Estimates from a network trained on simulations for known or invented materials.

With ML-DFT (r2SCAN), we obtain for K$_{2}$UPuO$_{6}$ (space group Fm-3m, no. 225) a hole mass of 2.81 m_e. Calculations on AgCuBeGeS$_{4}$ (space group I-4, no. 82) with ML-DFT (r2SCAN) yield a hole mass of 1.11 m_e. With ML-DFT (r2SCAN), we obtain for FrNiO$_{2}$ (space group Cmce, no. 64) a hole mass of 4.6 m_e. With ML-r2SCAN+U, we obtain for Mg$_{3}$Mn$_{2}$V$_{11}$O$_{19}$ (space group P6$_{3}$22, no. 182) a hole mass of 13.3 m_e. Calculations on Sr$_{2}$Sc$_{3}$Pa$_{3}$Fe$_{2}$Cl$_{6}$O$_{11}$ (space group Pmm2, no. 25) with ML-r2SCAN+U+rVV10 yield a hole mass of 12.5 m_e. With ML-DFT (r2SCAN), we obtain for YMg$_{3}$As$_{3}$ (space group R-3, no. 148) a hole mass of 0.47 m_e. Calculations on CsPb(HF2)3 (space group R-3) with ML-DFT (r2SCAN) yield a hole mass of 6.1 m_e. With ML-r2SCAN+U, we obtain for Ni29Ir2O32 (space group R-3m) a hole mass of 4.6 m_e. With ML-r2SCAN+rVV10, we obtain for C$_{8}$H$_{16}$Hf$_{2}$N$_{8}$Zn (space group C2/m, no. 12) a hole mass of 3.7 m_e. With ML-r2SCAN+rVV10, we obtain for C$_{10}$H$_{7}$N$_{5}$O$_{2}$ (space group Cc, no. 9) a hole mass of 7.3 m_e. Calculations on Cs2Ba6Sb5HO (space group P-1) with ML-r2SCAN+rVV10 yield a hole mass of 1.53 m_e. Calculations on C9H11ClFNPd (space group P-1) with ML-r2SCAN+rVV10 yield a hole mass of 14.1 m_e.